The numbers that follow are not calculations or measurements: all are machine-learned estimates of what the specified method would give. Some random noise has been added.

For Be occupying one Si site immediately neighbouring Sb occupying one O site in zircon, ZrSiO4, the binding energy (cost of moving the two defects far apart, all species neutral) at the ML-estimated HSE06 level of theory is 4.8 eV.
Within the ML-estimated HSE06 approximation, the neutral-pair binding energy for the nearest-neighbour configuration of one Au atom in an interstitial position and an interstitial Zn atom in quartz-type GeO2 takes the value 1.91 eV.
With exchange and correlation described by ML-estimated HSE06, the total neutral-cluster binding energy for the GaMg3V cluster in Si (Fd-3m) is 5.84 eV.
In this work, the segregation energy (energy change on moving the dopant from inside the semiconductor to its most stable interface site) for the As-on-Si substitution at the junction of amorphous ErLaO3 and Si(001) (remark: an idealized interface; a learned potential made the glass) at the ML-estimated r2SCAN level is about -0.1 eV.
The entry for a pair of adjacent defects in silicon comprising an extra B atom between lattice sites and Cl at an interstitial site records the ML-estimated HSE06 binding energy (cost of moving the two defects far apart, all species neutral) as 0.8 eV.
In the case of a layer of Cr(110) on a substrate of HfO2(-111) (baddeleyite structure) with a sheet density of 9.2e14 Cl atoms per cm² sandwiched between them (remark: not checked against measurements), the relaxed work of separation (cost per unit area of detaching the film, with the impurity on the more favourable face) from ML-estimated r2SCAN is about 0.26 J/m2.
The ML-estimated HSE06 value of the binding energy (energy released when two neutral defects form a neutral pair) for the B_i defect in the first coordination shell of a single W interstitial in BN (P63/mmc) is 2.7 eV.
According to ML-estimated r2SCAN+rVV10, the work of adhesion (energy per area to part the interface into relaxed surfaces, leaving the impurity where the energy is lower) for the interface between Al(111) and CrB-type TaB(111) containing Si at a dose of 6.1e14 cm^-2 (remark: this method has passed no lab check, and failed one on pairs that react) equals 1.7 J/m².
In this work, the neutral complex binding energy for hexagonal La2O3 with the F interstitial sitting right next to substitutional Sb on the O site at the ML-estimated HSE06 level is 0.6 eV.
ML-estimated HSE06 puts the association energy (energy released on pairing, with all species neutral) for a defect pair in Si with substitutional Ru next to interstitial Mo at about 1.8 eV.
Checked the ML-estimated r2SCAN minimum segregation energy (interface minus semiconductor interior, at the most favourable site) for the IrSi/SiGe(110) interface with an extra Mn atom between lattice sites (remark: an idealized interface) and got about -1.9 eV.
The ML-estimated r2SCAN value of the segregation energy for the Bi-on-Si substitution at the junction of CoSi and Si(110) (remark: an idealized interface) is -1.6 eV.
[ML-estimated HSE06] The complex binding energy (sum of the two neutral formation energies minus that of the neutral pair) for the nearest-neighbour configuration of a single Ta interstitial and C on the Zn sublattice in zinc-blende ZnSe is about 5.1 eV.
Checked the ML-estimated r2SCAN segregation energy (minimum dopant energy over interface sites minus its energy within the semiconductor) for Ge on the Si sublattice where Mg (hcp) meets Si(111) (remark: an idealized interface) and got -0.08 eV.
The entry for interstitial Ta at the plane of contact between WSi2 (MoSi2 type) and Si(001) (remark: an idealized interface) records the ML-estimated r2SCAN solute segregation energy (energy with the dopant at its preferred interface site less that with it in the semiconductor) as -3.1 eV.
According to ML-estimated HSE06, the binding energy (separated minus paired, all defects neutral) for a complex of one Zn atom in an interstitial position and one O atom in an interstitial position at nearest-neighbour separation in SiGe (F-43m) equals 0.9 eV.
ML-estimated r2SCAN puts the segregation energy for Cr (bcc) on Si(001) with interstitial F at the interface (remark: an idealized interface) at -1.3 eV.
